Calculated results with some random noise added

{"formula": "4H-SiC", "case": "S on C's site next to S on C's site", "xc": "approximate HSE06", "+1/0 level relative to the VBM [eV]": 3.08}